Properties predicted by machine learning for possibly hypothetical materials:

Crystal; Functional; Remark; Effective work function [eV]
crystalline HfMoC2 deposited on a-Al2O3; ML-r²SCAN; "a learned potential made the glass; this method failed a lab check"; 3.9
Cu3Ca deposited on a-ZrO2; ML-r²SCAN; "a learned potential made the glass; this method failed a lab check"; 3.6
crystalline Hf3W deposited on a-ZrO2, with 7 O/nm² at the interface; ML-r²SCAN; "a learned potential made the glass; this method failed a lab check"; 3.5
crystalline IrVC2 on amorphous ZrO2; ML-r²SCAN; "a learned potential made the glass; this method failed a lab check"; 4.5